Surrogate-model predictions

wurtzite AlN (P63mc), C on N's site next to Fe on Al's site by ML-DFT-HSE06 -> association energy (positive if bound) for neutral pair from neutral constituents 0.88 eV